Formula, Space group, Case, Method, Result
triclinic Ra₃NiSb₂O₉, P1, -, ML-r²SCAN+U, hole mass 4.7 m_e
monoclinic KAl₂Br₇, P2₁/c, -, ML-r²SCAN+rVV10, hole mass 8.8 m_e
monoclinic MnSeSO₈, C2/m, -, ML-r²SCAN+U, hole mass 7.5 m_e
tetragonal ordered BeSn₀.₅Ge₀.₅P₂, P4/m, -, ML-r2SCAN, hole mass 0.41 m_e
monoclinic Hf₇SnO₁₆, P2, -, ML-r2SCAN, hole mass 3.9 m_e
tetragonal Mg₈TcSn₇Sb₁₆, P4̄, -, ML-r²SCAN+rVV10, hole mass 0.84 m_e
La2SeO6, Ibam, -, ML-r2SCAN, hole mass 2.89 m_e
orthorhombic HoCoO₃, Pmn2₁, -, ML-r²SCAN+U, hole mass 7.0 m_e
Cs2CaGaH7, P1, -, ML-r2SCAN, hole mass 2.64 m_e
rhombohedral BeZnSi₂TeSe₃, R3m, -, ML-r²SCAN+rVV10, hole mass 0.51 m_e
triclinic C₁₆H₁₂AtNO₃, P1̄, -, ML-r²SCAN+rVV10, hole mass 7.1 m_e
orthorhombic Si₁₅O₈N₁₄, Cmc2₁, -, ML-r2SCAN, hole mass 2.18 m_e
tetragonal CsZn₄As₃, P4/mmm, -, ML-r2SCAN, hole mass 0.58 m_e
Sc2V2O7, Fd-3m, -, ML-r²SCAN+U, hole mass 4.9 m_e
Ti2Si3O10, Cmm2, -, "ML-r²SCAN+rVV10, averaged at 300 K", mean hole mass 2.09 mₑ
La3ScS6, Pnnm, -, ML-r2SCAN, hole mass 0.81 m_e
monoclinic AsPRhCl₅, P2₁, -, ML-r²SCAN+rVV10, hole mass 4.2 m_e
monoclinic BaTiSi₂O₇, C2/c, -, ML-r2SCAN, hole mass 3.5 m_e
KErO2, R-3m, -, ML-r2SCAN, hole mass 2.14 m_e
orthorhombic Zn₂BeTe₃, Imm2, -, ML-r2SCAN, hole mass 0.44 m_e
Na4HgSe3, Cc, -, ML-r²SCAN+rVV10, hole mass 1.84 m_e
monoclinic Hg₂MgTe₃, P2₁/c, carriers: holes, "ML-HSE06 with spin-orbit coupling where it matters, averaged at 300 K, over all directions", mean hole mass in HSE06 0.58 mₑ
Tl2Al2Sb2O7, P-3m1, -, ML-r2SCAN, hole mass 5.6 m_e
tetragonal SrBeSbH, P4/nmm, -, ML-r²SCAN+rVV10, hole mass 0.37 m_e